Rough figures, taken from calculations and perturbed at random

| formula | symmetry | system | functional | binding energy (positive if they attract) (Fermi level at the conduction band's bottom) [eV] |
|---|---|---|---|---|
| zinc-blende ZnSe | F-43m | In on Zn's site next to a vacancy of Zn | approximate hybrid DFT (HSE06) | 0.58 |